Estimates, from a fitted model

Columns: ML-estimated forbidden gap [eV]; ML-estimated bulk modulus [GPa]
RbIn5Te8 is 1.30 19.5
Ba0.89Sr0.11Si2 is 1.24 34.2
Li2Zn4SiTe8Be is 2.13 41.1
NaLaO3 is 4.13 74
Cs3AsW3O13 is 3.47 51
K3HoBr6 is 5.22 13.8
cubic YbKCs2Cl6 [Fm-3m] is 3.90 19.6
Cs2VCuS4 is 1.80 21.4
As1.8Bi0.192Al0.048S2.96 is 1.96 19.1
FeGa2.77Al0.23 is 0.40 101
KCs2ScCl6 is 5.57 19.4
Cs2AgRhCl6 is 2.20 30.0
RbYb0.03Lu0.97Se2 is 3.20 41.9
K0.24Li2.76ScB2O6 is 6.33 79
Tl1.8Ag0.2InGaSe4 is 1.75 28.1
monoclinic K2TlGa3Se6 [C2/c] is 2.06 22.8
sodium digermanate is 4.85 56
BaGa2SiO6 is 5.17 109
Pd2Se5 is 0.74 41.2
Yb0.2Lu1.8GeS5 is 2.33 62
MnS4Re [P2/c] is 1.10 73
VCuTe4 is 0.13 40.6
cubic TaAg3Se4 [P-43m] is 2.29 21.7
Mo0.3W0.7S2 is 2.05 55
CsIn2Ag3S5 is 2.10 37.6
ScS3 is 2.02 47.4
Al1.6Fe0.4O3 is 3.12 218
Cs3Cr2P3S12 is 1.68 18.3
BeFe3GeP5 is 0.35 146
K0.4Na0.6Cu2BiS3 is 1.16 41.6
VZn2YO6 is 2.94 116
Cs3Bi2Cl5.33I3.67 is 2.38 13.4